Estimates, from a fitted model

Columns: ML-estimated electron affinity [eV]; ML-estimated shear modulus [GPa]; ML-estimated formation enthalpy [eV/atom]; ML-estimated static dielectric constant
Ba3TeSe2S4 2.6, 18.1, -1.52, 11.5
Ba3P2 1.9, 16.7, -1.18, 25.0
GaH5CI3N2 3.3, 5.8, -0.39, 5.4
MgAg₂GeSe₄ 4.8, 14.4, -0.54, 9.2
CH5N2SiCl3 2.3, 5.5, -0.66, 3.70
CsHgC3O3N3 2.5, 7.1, -0.55, 6.3
Li₀.₉₈Zn₀.₁Ge₁.₉Ga₀.₀₂N₃ 3.1, 88, -0.51, 9.3
divanadium pentasulfide 4.6, 24.9, -0.83, 10.3
Te₀.₁S₀.₉ 3.9, 7.4, -0.02, 8.0
CaCdC₄(SN)₄ 2.6, 8.6, -0.18, 6.6
CoI₃ (#193) 4.5, 8.2, -0.27, 6.4
TbCsGeS4 2.5, 14.0, -1.50, 10.5
EuAg₂GeSe₄ 4.5, 15.2, -0.79, 12.8
RbP 1.5, 9.1, -0.50, 10.2
Zn₀.₆₃In₁.₃₇O₂ 4.1, 40.1, -1.67, 10.8
NaBa₄Ge₃S₆Se₄Cl 2.7, 16.2, -1.51, 10.5
Sr₂S₃ 2.5, 24.5, -1.90, 10.6
NaCeTe₄ 3.6, 15.2, -1.07, 15.8
molybdenum triselenide 4.2, 21.6, -0.49, 11.7
CH5N2SnCl3 3.4, 6.0, -0.49, 7.1
InH₅CBr₃N₂ 3.5, 6.0, -0.49, 5.9
ZnAg₂H₁₂C₈N₁₆ 2.9, 8.0, 0.08, 5.1
lead tetraiodide 4.2, 5.6, -0.32, 8.0
SnAs₂H₅CBr₃ 3.6, 5.7, -0.28, 7.7